Estimated by a model fitted to DFT

{"formula": "diamond cubic Si", "sg": "Fd-3m", "case": "pair made of an interstitial Mn atom and an interstitial Co atom", "xc": "surrogate HSE06", "remark": "shallow levels aren't counted", "transition level below conduction band (+1/0) [eV]": 0.33}
{"formula": "w-AlN", "case": "pair made of a Li substitutional on Al and a Fe substitutional on Al", "xc": "ML-estimated HSE06", "remark": "shallow levels aren't counted", "transition level above valence band (-1/-2) [eV]": 1.94}
{"formula": "monoclinic ZrO2", "sg": "P21/c", "case": "P on O's site next to Se on O's site", "xc": "estimated HSE06", "binding energy (positive if they attract) (P_O(-1) + Se_O(0) → P_O–Se_O(-1)) [eV]": 0.42}
{"formula": "diamond (C)", "case": "pair made of an interstitial Co atom and Mg on a lattice site", "xc": "ML-estimated HSE06", "binding energy (positive if they attract) (Fermi level at the valence band's top) [eV]": 1.43}
{"formula": "β-Ga2O3", "sg": "C2/m", "case": "Cd on Ga's site next to In on Ga's site", "xc": "surrogate HSE06", "binding energy (positive if they attract) (Cd_Ga(-1) + In_Ga(0) → Cd_Ga–In_Ga(-1)) [eV]": -0.01}
{"formula": "rhombohedral LiTaO₃", "sg": "R3c", "case": "Au interstitial migration, charge state +2", "xc": "ML-HSE06", "migration barrier [eV]": 1.53}
{"formula": "2H-MoS₂", "case": "pair made of an interstitial F atom and a Si substitutional on Mo", "xc": "surrogate HSE06", "binding energy (positive if they attract) (Fermi level at mid-gap) [eV]": 0.06}
{"formula": "diamond-cubic Ge", "case": "pair made of an interstitial C atom and F on a lattice site", "xc": "ML-estimated HSE06", "binding energy (positive if they attract) (F_Ge(+1) + C_i(0) → F_Ge–C_i(+1)) [eV]": 2.73}